Machine-learning estimates for possibly hypothetical materials.

Calculations on carbon incorporated on the phosphorus sublattice (C_P) in tetragonal Ba₂GeSiP₄ (I4̄) with ML-DFT-HSE06 (remark: further charges may be stable) yield a transition level above valence band (0/-1) of 0.33 eV.

Calculations on Fm3̄m Ar(100) on a P4/nmm BaZrN₂(001) substrate with ML-r²SCAN+rVV10 with HSE06 band edges yield a valence offset (film less substrate) of -7.25 eV.

With ML-DFT-r2SCAN, we obtain for monoclinic K₅GaSn₂ (P2₁/m) a hole mass of 2.27 m_e.

Calculations on a neutral oxygen vacancy (V_O) in trigonal Ge₂Zn₁₃O₂₄ (P3̄m1) (under oxygen-rich conditions) with ML-DFT-r2SCAN yield a formation energy of -0.16 eV.